Task: estimate the ML-r2SCAN meta-GGA result for a NiAl/GaAs (001) Schottky junction.
Answer: interface energy 1.37 J/m²

Task: estimate the ML-r2SCAN meta-GGA result for NbN on Si(111), with segregated As.
Answer: interface energy 0.40 J/m²

Q: What does ML-r2SCAN meta-GGA give for a Mg2Y/H-terminated diamond (111) Schottky junction?
A: The interface energy is -0.10 J/m².

Task: estimate the ML-r2SCAN meta-GGA result for an YAu/Ga2AsP (001) Schottky junction.
Answer: interface energy -0.53 J/m²